Values estimated by a neural network for real and hypothetical materials (not simulated directly).

When AmZr3O5 in Pm, No. 6 is calculated with ML-r2SCAN, the formation energy is -3.17 eV/atom.